Estimates from a network trained on simulations for materials that may not exist (not first-principles results):

ML-r2SCAN with HSE06's shift run on amorphous Zr₀.₆₆La₀.₂₆Al₀.₀₈O₀.₇₃₂N₀.₇₃₂ (remark: a learned potential made the glass; this method failed a lab check) finished: predicted Tauc gap energy ET = 3.07 eV
ML-r2SCAN with HSE06's shift run on amorphous 81.3TiO₂-7Nb₂O₅-11.8BaO (mol%) (remark: a learned potential made the glass; this method failed a lab check) finished: predicted Tauc gap energy ET = 4.11 eV
ML-r2SCAN with HSE06's shift run on amorphous Si₀.₇₃Zn₀.₂₃B₀.₀₄O₀.₆₃₄N₀.₇₄₄ (remark: a learned potential made the glass; this method failed a lab check) finished: predicted Tauc gap energy ET = 4.25 eV
ML-r2SCAN with HSE06's shift run on amorphous Sb₁₈Te₆₅Se₁₇ (remark: a learned potential made the glass; this method failed a lab check) finished: predicted Tauc gap energy ET = 0.58 eV